In$_{2}$Pt$_{3}$Ge [Cmcm, #63], (Pt_In + In_Pt) defect complex, charge: 0 by ML-DFT (r2SCAN) => defect formation energy E$_{form}$ of a closely spaced antisite pair 2.18 eV
ordered BeSe$_{0.25}$S$_{0.75}$ [Pmn2$_{1}$, #31], (Be_S + S_Be) defect complex, charge: 0 by ML-DFT (r2SCAN) => defect formation energy E$_{form}$ of a closely spaced antisite pair 8.65 eV